Machine-learning estimates, not calculations

| Crystal | Space group | System | Method | Result |
|---|---|---|---|---|
| m-zirconium oxide | - | (N_O + Ni_i) complex | surrogate HSE06 | binding energy (positive if they attract) (N_O(+2) + Ni_i(+2) → N_O–Ni_i(+4)) -0.31 eV |
| 2H-molybdenum(IV) sulfide | P6_3/mmc, hexagonal | (In_Mo + Zr_Mo) complex | ML-predicted HSE06 | binding energy (positive if they attract) (Fermi level at mid-gap) -1.03 eV |
| monoclinic ordered Hf0.5Zr0.5O2 | Pc, monoclinic | (In_Hf + Y_Hf) complex, ordered mixed crystal | ML-predicted HSE06 | binding energy (positive if they attract) (In_Hf(+1) + Y_Hf(0) → In_Hf–Y_Hf(+1)) 0.84 eV |
| α-quartz silicon dioxide | P3_221, trigonal | (Al_Si + Lu_Si) complex | ML-HSE06 | binding energy (positive if they attract) (Al_Si(-1) + Lu_Si(-1) → Al_Si–Lu_Si(-2)) -1.21 eV |
| 4H-silicon carbide | - | (Al_C + Ni_i) complex | ML-estimated HSE06 | binding energy (positive if they attract) (Al_C(+1) + Ni_i(+1) → Al_C–Ni_i(+2)) 0.94 eV |
| rutile GeO2 | P42/mnm | Be on Ge's site next to Zn on Ge's site | ML-estimated HSE06 | binding energy (positive if they attract) (Fermi level at the conduction band's bottom) -1.44 eV |
| monoclinic hafnium dioxide | P2_1/c, monoclinic | (Sc_Hf + N_i) complex | surrogate HSE06 | binding energy (positive if they attract) (Sc_Hf(-1) + N_i(-3) → Sc_Hf–N_i(-4)) -0.44 eV |
| wurtzite aluminum nitride | - | (Si_N + Be_i) complex | ML-HSE06 | binding energy (positive if they attract) (Si_N(+3) + Be_i(+2) → Si_N–Be_i(+5)) -1.63 eV |
| cubic scandium(III) oxide | Ia-3, cubic | substitutional Si impurity at the Sc site paired with a vanadium interstitial | ML-HSE06 | binding energy (positive if they attract) (Si_Sc(0) + vanadium_i(0) → Si_Sc–vanadium_i(0)) 1.83 eV |
| wurtzite gallium(III) nitride | - | (As_Ga + Ca_Ga) complex | ML-estimated HSE06 | binding energy (positive if they attract) (between neutral defects) 2.73 eV |
| beta-silicon nitride | - | (Li_Si + H_i) complex | ML-predicted HSE06 | binding energy (positive if they attract) (Fermi level at mid-gap) 3.41 eV |
| diamond cubic silicon | Fd-3m, cubic | (C_i + Cu_i) complex | surrogate HSE06 | binding energy (positive if they attract) (Fermi level at mid-gap) 0.94 eV |